Values estimated by a neural network for materials that may not exist (not simulated directly).

Q: What does ML-DFT-r2SCAN give for InRu₆V₅ (Immm)?
A: The opaque-surface solar absorptance α_sol is 37.9 %.

Q: What does ML-DFT-r2SCAN give for Cu₂₀Ga₂Mg₆Y₉Ca₃ (Amm2)?
A: The opaque-surface solar absorptance α_sol is 33.2 %.

Task: estimate the ML-DFT-r2SCAN result for GaSn₆Ge₂Pt₂₇ (P6̄m2).
Answer: opaque-surface solar absorptance α_sol 41.2 %

Task: estimate the ML-r2SCAN+rVV10 result for SbTeS₃ (P2₁/m).
Answer: opaque-surface solar absorptance α_sol 62.0 %

Q: What does ML-DFT-r2SCAN give for Pt₂V₄Al₆Mg₆Rb (P6̄m2)?
A: The opaque-surface solar absorptance α_sol is 45.5 %.

Task: estimate the ML-DFT-r2SCAN result for Pt₂Tc₃Al₅Ti₆ (P1̄).
Answer: opaque-surface solar absorptance α_sol 43.2 %

Task: estimate the ML-r2SCAN+rVV10 result for Y₂TlTe₄ (Cmcm).
Answer: opaque-surface solar absorptance α_sol 69.3 %

Q: What does ML-DFT-r2SCAN give for Sr4Y8Mg9 (I4/mmm)?
A: The opaque-surface solar absorptance α_sol is 40.0 %.